Surrogate-model predictions

compound  system  theory  result
polar orthorhombic HfO2  F_i defect immediately neighbouring Al at a site normally held by Hf  ML-predicted HSE06  binding energy (positive if they attract) (Al_Hf(-1) + F_i(-1) → Al_Hf–F_i(-2)) 0.2 eV
4H-SiC  complex of Al occupying one Si site and Cr at an interstitial site at nearest-neighbour separation  ML-predicted HSE06  binding energy (positive if they attract) (between neutral defects) 3.14 eV